Output of a DFT surrogate for possibly hypothetical materials.

BaSrZn₂O₂Se₂ [P3m1, no. 156], K at the Ba position by ML-r2SCAN with HSE06 band edges (remark: further charges may be stable) → (+/0) defect level above the top of the valence band 0.08 eV
Sr₂ZnCdS₄ [R3̄, no. 148], Gd at the Zn position by ML-r2SCAN with HSE06 band edges (remark: further charges may be stable; 4f levels left out) → (+/0) defect level above the top of the valence band 2.96 eV
Zn2SnSe4 [I-4], Mg on Zn's site by ML-hybrid DFT (HSE06) (remark: further charges may be stable) → (+/0) defect level above the top of the valence band 0.01 eV
Sr₂Sn₂As₃P [C2, no. 5], Al at the Sn position by ML-r2SCAN with HSE06 band edges (remark: further charges may be stable) → (+/0) defect level above the top of the valence band 0.03 eV
Ba8Te7Se [F-43m], interstitial Te by ML-hybrid DFT (HSE06) (remark: further charges may be stable) → (+/0) defect level above the top of the valence band 0.39 eV
Sr₄Ta₂O₉ [P6₃/m, no. 176], O vacancy by ML-DD-RSH-CAM (remark: further charges may be stable) → (+/0) defect level above the top of the valence band 5.20 eV
SrScInO₄ [Pmc2₁, no. 26], Ba at the In position by ML-r2SCAN with HSE06 band edges (remark: further charges may be stable) → (+/0) defect level above the top of the valence band 0.78 eV
Ba₆In₆BiIO₁₆ [P1̄, no. 2], Pd at the O position by ML-r2SCAN with HSE06 band edges (remark: further charges may be stable) → (+/0) defect level above the top of the valence band 1.20 eV
AgZn2AlS4 [I-42m], Rh on Al's site by ML-hybrid DFT (HSE06) (remark: further charges may be stable) → (+/0) defect level above the top of the valence band 0.55 eV
CdSe [P43212], Cd on Se's site by ML-r2SCAN+rVV10 with HSE06 band edges (remark: further charges may be stable) → (+/0) defect level above the top of the valence band 1.39 eV
SrCuScTe₃ [Pnma, no. 62], La at the Sr position by ML-hybrid DFT (HSE06) (remark: further charges may be stable) → (+/0) defect level above the top of the valence band 0.92 eV
scandium orthovanadate [I4₁/a, no. 88], H at an interstitial site by ML-hybrid DFT (HSE06) (remark: further charges may be stable) → (+/0) defect level above the top of the valence band 2.41 eV
Zn₃BeTe₄ [I4̄2m, no. 121], Te antisite on the Zn site by ML-hybrid DFT (HSE06) (remark: further charges may be stable) → (+/0) defect level above the top of the valence band 0.47 eV
Zn2P2O7 [C2/c], Li on Zn's site by ML-DD-RSH-CAM (remark: further charges may be stable) → (+/0) defect level above the top of the valence band 1.07 eV
copper zinc tin selenide [I4̄, no. 82], H at an interstitial site by ML-r2SCAN with HSE06 band edges (remark: further charges may be stable) → (+/0) defect level above the top of the valence band 0.79 eV
Cu₂CdGeSe₂S₂ [C2, no. 5], Mg at the Cu position by ML-hybrid DFT (HSE06) (remark: further charges may be stable) → (+/0) defect level above the top of the valence band 1.21 eV
sodium zinc orthophosphate [P2₁/c, no. 14], Mn at the Zn position by ML-hybrid DFT (HSE06) (remark: further charges may be stable) → (+/0) defect level above the top of the valence band 1.18 eV
BaIn2O4 [P21/c], interstitial H by ML-DD-RSH-CAM (remark: further charges may be stable) → (+/0) defect level above the top of the valence band 3.80 eV
CsHf₆O₁₁N [C2/c, no. 15], O vacancy by ML-hybrid DFT (HSE06) (remark: further charges may be stable) → (+/0) defect level above the top of the valence band 3.42 eV
calcium metavanadate [C2/m, no. 12], vanadium antisite on the Ca site by ML-hybrid DFT (HSE06) (remark: further charges may be stable) → (+/0) defect level above the top of the valence band 3.18 eV
ZnAgScSe₃ [P2₁/m, no. 11], Sr at the Ag position by ML-r2SCAN+rVV10 with HSE06 band edges (remark: further charges may be stable) → (+/0) defect level above the top of the valence band 1.54 eV
Cs2KSc4Ge3F27 [Cm], F vacancy by ML-hybrid DFT (HSE06) (remark: further charges may be stable) → (+/0) defect level above the top of the valence band 6.31 eV
iridium diphosphide [P2₁/c, no. 14], S at the P position by ML-DD-RSH-CAM (remark: further charges may be stable) → (+/0) defect level above the top of the valence band 1.05 eV
Ga₄C₂SeS [I4̄, no. 82], S vacancy by ML-r2SCAN with HSE06 band edges (remark: further charges may be stable) → (+/0) defect level above the top of the valence band 1.02 eV
RaAl(BO₃)F₂ [P6̄2c, no. 190], O antisite on the F site by ML-r2SCAN with HSE06 band edges (remark: further charges may be stable) → (+/0) defect level above the top of the valence band 1.53 eV
potassium monouranate [I4/mmm, no. 139], K interstitial by ML-hybrid DFT (HSE06) (remark: further charges may be stable) → (+/0) defect level above the top of the valence band 3.02 eV
terbium(III) phosphate [C2/c, no. 15], O vacancy by ML-r2SCAN with HSE06 band edges (remark: further charges may be stable; 4f levels left out) → (+/0) defect level above the top of the valence band 2.73 eV
ZnGa₃ON₃ [P1, no. 1], Mn at the Zn position by ML-hybrid DFT (HSE06) (remark: further charges may be stable) → (+/0) defect level above the top of the valence band 0.92 eV
KLaTe₂ [R3̄m, no. 166], Ba at the K position by ML-r2SCAN+rVV10 with HSE06 band edges (remark: further charges may be stable) → (+/0) defect level above the top of the valence band 2.15 eV
BaMnP₂S₈ [P3̄, no. 147], Pd at an interstitial site by ML-hybrid DFT (HSE06) (remark: further charges may be stable) → (+/0) defect level above the top of the valence band 0.73 eV
La2GaN3 [C2/c], Zr on La's site by ML-r2SCAN with HSE06 band edges (remark: further charges may be stable) → (+/0) defect level above the top of the valence band 2.51 eV
Mg₃TiInGaSO₇ [Pmm2, no. 25], H at an interstitial site by ML-r2SCAN with HSE06 band edges (remark: further charges may be stable) → (+/0) defect level above the top of the valence band 2.60 eV